formula, symmetry, case, theory, remark, result
amorphous As–S (28 at.% As and 72 at.% S), -, -, ML-DFT (r2SCAN), a learned potential made the glass, static relative permittivity 7.18
trigonal Gd3O14Pm5Si, P3, -, ML-r2SCANh, without LO-TO splitting, highest phonon wavenumber at q = 0 (without LO–TO splitting) 855 cm-1
orthorhombic Ba2N2Zn, Cmmm, Ba self-interstitial (Ba_i), ML-r2SCAN with HSE06 band edges, further charges may be stable, transition level ε(+1/0) measured from the VBM 1.10 eV
monoclinic O13P2Pb8, C2/m, -, ML-hybrid DFT (HSE06), -, enthalpy of formation -1.52 eV/atom
monolayer WSSe (S side down) on Zn(0001), -, -, ML-r2SCAN+rVV10, -, energy per unit area to separate the interface into unrelaxed slabs 0.45 J/m²
monolayer MoS2 on Zn(10-10), -, -, ML-r2SCAN+rVV10 with HSE06 band edges, this method failed a lab check, Schottky barrier Φn 0.47 eV
orthorhombic Al2Co4Pd, Immm, -, ML-DFT (r2SCAN), -, free-carrier plasma frequency 5.16 eV
Al2O3 covered by crystalline NbZrC2, -, -, ML-DFT (r2SCAN), a learned potential made the glass, work per unit area to separate the interface without relaxation 1.32 J/m²
Na3CeY2S6, C2/m, "Y and Ce on each other's sites, charge: 0", ML-DFT (r2SCAN), -, antisite pair formation energy (nearby sites) 0.50 eV
monoclinic BaN6, P21/m, O substituting for N (O_N), ML-hybrid DFT (HSE06), further charges may be stable, transition level ε(+1/0) measured from the VBM 2.02 eV
Be in Cu at 700 K, -, -, ML-DFT (r2SCAN), -, free energy of solute segregation to grain boundaries -0.40 eV
trigonal ordered GeTe0.5S0.5 (11-21), P3121, from the bulk band edges, ML-r2SCAN+rVV10, -, ionization energy 4.87 eV